Approximate values from a learned model:

## cubic KF(100) covered by monoclinic NbSe3(001)
ML-r²SCAN+rVV10 with HSE06 band edges results
remark: this method failed a lab check
electron barrier: 5.02 eV

## tetragonal AgInS2(101) covered by orthorhombic Co2Si(100)
ML-r²SCAN+rVV10 with HSE06 band edges results
remark: this method failed a lab check
electron barrier: 0.28 eV

## rhombohedral CsICl2(11-20) covered by cubic Ta(110)
ML-r²SCAN+rVV10 with HSE06 band edges results
remark: this method failed a lab check
electron barrier: 1.67 eV

## cubic SrO(100) covered by tetragonal TiSb2(110)
ML-r²SCAN+rVV10 with HSE06 band edges results
remark: this method failed a lab check
electron barrier: 1.84 eV

## rhombohedral InSe(0001) covered by tetragonal MnPt(110), fit 2
ML-r²SCAN+rVV10 with HSE06 band edges results
remark: this method failed a lab check
electron barrier: -0.03 eV

## rhombohedral Zn2SiO4(11-20) covered by cubic V3Sb(100)
ML-r²SCAN+rVV10 with HSE06 band edges results
remark: this method failed a lab check
electron barrier: 1.20 eV

## cubic NaCl(100) covered by orthorhombic Y4C5(110), fit 2
ML-r²SCAN+rVV10 with HSE06 band edges results
remark: this method failed a lab check
electron barrier: 1.60 eV

## trigonal Ag2BaS2(10-11) covered by cubic Co2FeGa(110)
ML-r²SCAN+rVV10 with HSE06 band edges results
remark: this method failed a lab check
electron barrier: 0.26 eV

## monoclinic YVO4(11-1) covered by cubic Rh(100)
ML-r²SCAN+rVV10 with HSE06 band edges results
remark: this method failed a lab check
electron barrier: 0.61 eV

## hexagonal CdSe(11-20) covered by cubic VN(100)
ML-r²SCAN+rVV10 with HSE06 band edges results
remark: this method failed a lab check
electron barrier: -0.14 eV

## cubic MgTe2(110) covered by hexagonal NdGa2(10-11)
ML-r²SCAN+rVV10 with HSE06 band edges results
remark: this method failed a lab check; 4f levels left out
electron barrier: 0.66 eV

## Im-3m Li(100) on P21/c ZrO2(110)
ML-r²SCAN+rVV10 with HSE06 band edges results
remark: this method failed a lab check
electron barrier: 0.58 eV